Estimates from a network trained on simulations for real and hypothetical materials (not calculations):

ML-r2SCAN+rVV10 and r2SCAN run on lizardite-1T (Mg3Si2O5(OH)4) finished: max. thickness-shear k² = 4.8 %
ML-r2SCAN and HSE06 run on Gd3MgAlS7 [P63] finished: max. thickness-shear k² = 3.6 %
ML-r2SCAN+rVV10 and r2SCAN run on MgAl2TeS3 [P1] finished: max. thickness-shear k² = 3.4 %
ML-r2SCAN meta-GGA run on Mg2In13Ga3Si2N8O12 [P2] finished: max. thickness-shear k² = 1.8 %